ScMoGe [Pnma]; ML-r²SCAN; intrinsic resistivity at 300 K: 49 μΩ-cm
LaV2 [P4/mcc]; ML-r²SCAN; intrinsic resistivity at 300 K: 124 μΩ-cm
Ca2Zn6In [P-3m1]; ML-r²SCAN; intrinsic resistivity at 300 K: 24.1 μΩ-cm
Ge₂Si₅N₃ [R3̄m]; ML-r²SCAN; intrinsic resistivity at 300 K: 34.3 μΩ-cm
YPt₂B [P6₂22]; ML-r²SCAN; intrinsic resistivity at 300 K: 60 μΩ-cm
VCo3 [C2/m]; ML-r²SCAN; intrinsic resistivity at 300 K: 19.1 μΩ-cm
Ti₂Cr₃GaGe [I4/mcm]; ML-r²SCAN; intrinsic resistivity at 300 K: 103 μΩ-cm
Ti₆Mn₂Co₄W₃N₁₅ [I4/mmm]; ML-GGA-PBEsol; intrinsic resistivity at 300 K: 41.8 μΩ-cm
Hf2Si [I4/mcm]; ML-r²SCAN; intrinsic resistivity at 300 K: 20.7 μΩ-cm
Mg₃Pd₂Ag₂ [C2/m]; ML-r²SCAN; intrinsic resistivity at 300 K: 5.1 μΩ-cm
Mg2Ti4MnCu2S12 [C2/m]; ML-r²SCAN; intrinsic resistivity at 300 K: 130 μΩ-cm
SrTmAlBiPt [P1]; ML-r²SCAN; intrinsic resistivity at 300 K: 66 μΩ-cm